Learned estimates of DFT results for materials that may not exist (not first-principles results):

When the (211) face of MgAg2Ga [Fm-3m, No. 225] is calculated with ML-r2SCAN, the workfunction is 4.11 eV.
We ran ML-r2SCAN on the (112) face of SrAgTe2 [P4/nmm, No. 129] and found that its workfunction is 4.33 eV.
We ran ML-r2SCAN on the (210) face of Li2GeGa [F-43m, No. 216] and found that its workfunction is 3.57 eV.
We ran ML-r2SCAN on the (001) surface of Rh4Si3P [Pm] and found that its workfunction is 4.71 eV.
When the (110) face of TiWCu [F-43m, No. 216] is calculated with ML-r2SCAN, the workfunction is 4.45 eV.
When the (113) face of Sr4CaAu5 [P4/mmm, No. 123] is calculated with ML-r2SCAN, the workfunction is 2.65 eV.
We ran ML-r2SCAN+rVV10 on the (11-20) face of CaAl2 [P6/mmm, No. 191] and found that its workfunction is 3.79 eV.
We ran ML-r2SCAN on the (10-10) face of Cs6VBi2 [P-62m, No. 189] and found that its workfunction is 1.69 eV.